Neural-network predictions for materials that may not exist (not simulated directly):

Calculations on Ir7MoC16 (P1) with ML-r2SCAN meta-GGA yield a predicted band gap of 0.00 eV.

With ML-r2SCAN meta-GGA, we obtain for NiAuGe (P4mm) a predicted band gap of 0.00 eV.